# Values estimated by a neural network for possibly hypothetical materials (not calculations)

an ML model of the study of a defect (r2SCAN, against HSE06's band edges) run on Mg9Zn3In4Ag4S20 in P1, point defect As_S (remark: further charges may be stable) finished: defect formation energy for a midgap Fermi level, minimized over the allowed atomic chemical potentials = 2.0 eV
ML-r2SCAN with HSE06 band edges run on AIS in I-42d, point defect N_S, under the most favorable growth conditions for the defect (remark: further charges may be stable) finished: energy of defect formation with the Fermi level at the gap centre = 3.5 eV
ML-r2SCAN with HSE06 band edges run on CuHg2GaSe4 in I-4, Hg on Cu's site, in the growth that favours it most (remark: further charges may be stable) finished: energy of defect formation with the Fermi level at the gap centre = -0.1 eV
ML-r2SCAN with HSE06 band edges run on lanthanum oxysulfide in P-3m1, point defect O_i, under the most favorable growth conditions for the defect (remark: further charges may be stable) finished: energy of defect formation with the Fermi level at the gap centre = 0.7 eV
ML-r2SCAN with HSE06 band edges run on BiMgVO5 in P21/c, Tl on Mg's site, in the growth that favours it most (remark: further charges may be stable) finished: energy of defect formation with the Fermi level at the gap centre = 0.5 eV
ML-r2SCAN with HSE06 band edges run on Ga8As7P in F-43m, N on P's site, in the growth that favours it most (remark: further charges may be stable) finished: energy of defect formation with the Fermi level at the gap centre = 1.9 eV
ML-r2SCAN+rVV10 with HSE06 band edges run on magnesium indium sulfide in R-3m, point defect Mg_In, under the most favorable growth conditions for the defect (remark: further charges may be stable) finished: energy of defect formation with the Fermi level at the gap centre = 0.3 eV
an ML model of the study of a defect (r2SCAN, against HSE06's band edges, with one trapped carrier's self-interaction removed) run on Ba4Ti3O10 in Fmm2, point defect H_i (remark: further charges may be stable) finished: defect formation energy for a midgap Fermi level, minimized over the allowed atomic chemical potentials = 0.3 eV